Values estimated by a neural network for possibly hypothetical materials.

We ran ML-r²SCAN+U on normal spinel manganese gallium oxide (remark: without LO-TO splitting) and found that its top zone-centre optical mode is 686 cm^-1.